ML estimates for possibly hypothetical materials (not simulated directly):

According to ML-r2SCAN+U, Li4WTiO6 in C2 has an effective mass of holes of 6 m_0. At the ML-DFT-r2SCAN level, Y6CAs2O3 in C2/m shows a bulk modulus K of 113 GPa. According to ML-r2SCAN with HSE06 band edges, a Ba vacancy in Li3BaHoO4 in #7 (remark: further charges may be stable; 4f levels left out) has a charge-state transition level (0/-1) referenced to the VBM of 0.8 eV. At the ML-r2SCAN+rVV10 level, Si10H10AgBF4N4S in P21212 shows an effective mass of electrons of 1.3 m_0.